Predictions of a model fitted to DFT:

Crystal; Theory; Remark; ΔE_f [eV/atom]
amorphous GeSiTeSe (atomic ratio Ge:Si:Te:Se = 42:9:12:37); ML-r²SCAN+D3; a learned potential made the glass; -0.1